ML estimates for materials that may not exist:

## Au3Ga2Zn (Pmmn)
ML-r2SCAN meta-GGA results
small-sphere absorption in water over the 400–700 nm range: 10 μm²/μm³

## LaNi2PtSi (I4mm, tetragonal)
ML-r2SCAN meta-GGA results
smallest intraband plasma frequency: 3.4 eV